These calculated values have been blurred a little, so none is exact.

Question: For BiAlO3(11-20) covered by AuZn(110) (remark: this method failed a lab check: a barrier's change between two metals on one substrate), what is the φBp in approximate r2SCAN+rVV10 with HSE06 band edges? Answer: about 2.9 eV.
The approximate r²SCAN ΔE_seg (bulk Si → interface) for bismuth occupying Ge or Si lattice sites at the interface of Si0.5Ge0.5 on (001)-oriented silicon (1.69×10¹⁴ per cm²) (remark: the alloy is an ordered stand-in) is about 0.04 eV.
The table lists the approximate r2SCAN with HSE06 band edges φBn for the Si(100)/HfSi2 interface, with segregated Ir (remark: this method failed its lab check) as about 0.59 eV.
We consider Ta_i diffusion in zircon-type O4SiZr (5+ charge state), for which the approximate r²SCAN upper limit on E_mig for 3D diffusion is 2.43 eV.
What does approximate r²SCAN give for the three-dimensional migration energy of Cl migration by the interstitial mechanism in MgO (Fm-3m, rock-salt, charge +1)? 1.84 eV.
Property: φBp; system: the 3C-SiC(100)/VSi2 interface (remark: this method failed its lab check); approximate r2SCAN with HSE06 band edges value: 2.49 eV.
For the E_seg (relative to bulk Si0.25Ge0.75) of O_i at the Ge/Si0.25Ge0.75(001) heterointerface (1.59×10¹⁴ per cm²) (remark: the alloy is an ordered stand-in), approximate r²SCAN yields 0.0 eV.
